{"formula": "KMnVO4", "sg": "Pnma", "case": "neutral O vacancy, O-rich", "xc": "ML-r2SCAN+U", "ΔE_f [eV]": 5.13}
{"formula": "PtNi4In3", "sg": "Im-3m", "case": "neutral In vacancy, In-rich", "xc": "ML-DFT (r2SCAN)", "ΔE_f [eV]": 1.46}
{"formula": "InSbTe", "sg": "C2/m, #12", "case": "neutral Te-site vacancy, tellurium-rich environment", "xc": "ML-r2SCAN+rVV10", "ΔE_f [eV]": 1.91}
{"formula": "Bi2InO4Cl", "sg": "P4/mmm", "case": "neutral Bi vacancy, Bi-rich", "xc": "ML-DFT (r2SCAN)", "ΔE_f [eV]": 6.47}